A fitted model's guesses for real and hypothetical materials.

ML-r2SCAN meta-GGA gives CoV3O9 [C2/c] an ε_elec from r2SCAN of 5.14.
ML-HSE06 hybrid DFT predicts that BaGaPaO5 [C2/c] has an optical dielectric constant of 3.53.
ML-HSE06 hybrid DFT gives a (110)-oriented Al2H8C9N surface [P2] (from the bulk band edges) an E_vac − E_VBM of 5.62 eV.
ML-r2SCAN+rVV10 with HSE06 band edges gives a Nb6C5(021) (C2/m)/CdTe(110) (F-43m) stack (remark: this method failed a lab check) a φBn of 0.13 eV.
ML-r2SCAN on a learned potential's paths gives Co(i) diffusion in Co2MoGa [Fm-3m] (path: the easiest) an activation energy for migration of 0.40 eV.
ML-r2SCAN+rVV10 with HSE06 band edges predicts that GaAs(111)B (F-43m) deposited on AgIn5Se8(001) (P-42m) has a valence-band edge of GaAs above that of AgIn5Se8 of 1.65 eV.
ML-r2SCAN meta-GGA predicts that Ho7Ni6Sn23 [P-3m1] (remark: 4f levels left out) has a predicted electronic band gap of 0.00 eV.
ML-r2SCAN meta-GGA gives Cu3TaSe2S2 [Cmm2] a static εr of 6.41.
ML-r2SCAN+rVV10 with HSE06 band edges gives Pnma HfSi(001) on R-3m BaTiF6(11-20) (remark: this method failed a lab check) a φBn of 0.48 eV.
ML-r2SCAN+U predicts that one molybdenum and one nickel atom with their lattice sites swapped in Ba2NiMoO6 [P2/c] (charge: 0) has a defect formation energy E_form of a closely spaced antisite pair of 2.75 eV.
ML-r2SCAN meta-GGA predicts that BaMgIn [P-62m] has a formation energy from the elements of -0.38 eV per atom.
ML-r2SCAN meta-GGA gives YB2C2 [I4/mcm] (remark: without LO-TO splitting) a highest optical phonon frequency at Γ of 1314 cm-1.
ML-r2SCAN meta-GGA predicts that one mercury and one barium atom with their lattice sites swapped in Ba4Li2InHgAu3 [Pmc21] (charge: 0) has a defect formation energy E_form of a closely spaced antisite pair of 1.44 eV.
ML-r2SCAN with HSE06 band edges predicts that a Tb/AlGaN2(0001) Schottky junction (remark: this method failed a lab check; 4f levels left out) has a φBn of 1.03 eV.
ML-G0W0 with spin-orbit coupling gives BiTaO4 [Pnna] a predicted electronic band gap of 4.61 eV.
ML-r2SCAN+rVV10 predicts that amorphous Ta85Mo15 at 2.102 g/cm³ (remark: a learned potential made the glass) has a ΔEf of 0.28 eV per atom.
ML-RPBE predicts that a (10-14)-oriented Y5Ti3V2C6O4 surface [R-3m] has a RPBE Ead(CO) of -1.82 eV.
ML-r2SCAN+rVV10 gives a (110)-oriented Si4GeS6 surface [F-43m] an E_vac − E_VBM of 5.67 eV.
ML-r2SCAN and PBEsol+U gives MnGa2Se4 [I-42m] an optical dielectric constant of 7.36.
ML-HSE06 with spin–orbit coupling predicts that In0.6875Ga0.3125As/AlAs0.6875Sb0.3125 on InP(110) (remark: this method failed a lab check) has a valence-band edge of In0.6875Ga0.3125As above that of AlAs0.6875Sb0.3125 of 0.18 eV.
ML-DFT (PBEsol) predicts that TiNbIr2 [R-3m] has a ρ(300 K) of 30.0 μΩ-cm.
ML-r2SCAN meta-GGA gives the (1-21) surface of C12H17N3O3 [P-1] a surface energy γ of 0.09 J m-2.
ML-r2SCAN+rVV10 gives Na2LiTl3I6 [C2/m] an electron effective mass m* of 0.47 m₀.
ML-r2SCAN with HSE06 band edges gives a Ta2C/Cd2SeTe(110) Schottky junction (remark: this method failed a lab check) a φBn of -0.41 eV.